Estimates, from a fitted model

Ga3SbAs2 -> ML-estimated band gap: 0.86 eV

For comparison, Sr2CePtO6 [Fm-3m] has an ML-estimated bandgap of 1.94 eV.

Exercise 4. Use the fact that the ML-estimated E_g of Cd6PS5Br is 1.8 eV.

Properties of Ag0.928Na1.242Rb0.828GdCl6
ML-estimated bandgap: 4.08 eV

At 300 K, Ba4Tb4Zn3PtO15 has an ML-estimated forbidden gap of 2.35 eV.

Keep in mind that the ML-estimated fundamental gap of Fe(InS2)3 is 1.08 eV.

RbSb(SO4)2 is described by an ML-estimated band gap of 4.70 eV.

In DyAlBeO4 the ML-estimated band gap energy is 7.19 eV at room temperature.

<!-- EuMgGeSe4 ML-estimated bandgap: 2.03 electronvolts -->

For the model, Sr2TiGeO6 gets an ML-estimated band gap of 2.7 eV.

Example 2.3. LiYTe2O6 has an ML-estimated energy gap of 3.89 electron-volts.

The room-temperature ML-estimated band gap of Al0.15In0.85I3 is 2.68 electron-volts.